Within ML-r2SCAN with HSE06 band edges, the P_Si defect in orthorhombic FeSi2 (remark: further charges may be stable) is found to have an acceptor ionization energy (-1/0) of 1.48 eV. The (001) surface of Ba(H2AsO2)2 (P41212) (from the bulk band edges) was studied in ML-r2SCAN+rVV10, where its valence band maximum below the vacuum level equals 5.90 eV.